Formula, Space group, Case, Theory, Remark, (+/0) defect level above the top of the valence band [eV]
Ca2Ge3O8, "C2/m, monoclinic", substitutional lithium impurity at the calcium site, ML-HSE06, further charges may be stable, 0.68
Cd2ZnTe3, Cc, Al on Zn's site, ML-r2SCAN+rVV10 with HSE06 band edges, further charges may be stable, 1.76